Estimated by a model fitted to DFT

Formula  Theory  Interface separation energy [J m-2]
Pm-3m TbHg(110) on I4/mcm Zr2Si(211)  ML-r2SCAN+rVV10  2.52